Values estimated by a neural network for known or invented materials (not calculations):

ML-DFT (r2SCAN) run on ThTa2Nb9Cd2 (C2/m) finished: ρ0 × λ = 13 ×10⁻¹⁶ Ω m²
ML-DFT (r2SCAN) run on Zn2RhZr2 (P4/mbm) finished: ρ0 × λ = 16 ×10⁻¹⁶ Ω m²